Estimates, from a fitted model

Each compound, then its ML-estimated electron affinity [eV]
CH6NPtI3 is 3.9
Rb5MnBr7 is 1.1
Ba3InSb3 is 2.7
Li4Ca2Mg(HfN3)2 is 0.35
Cs3P is 0.57
P2Se8Sn3 is 4.1
MnSi2 is 3.7
Rh2Se3 is 4.8
CH6NGeI3 is 3.8
HoS2 is 4.3
Cd1.3Sr0.7N2 is 2.9
Ca0.96Ba0.04Cu2SnS4 is 3.8
Cs2.7Na0.3Sb is 0.9
CsTlBr2 is 1.8
Na6RuCBr3N is 1.8
Bi6NbO14P is 3.1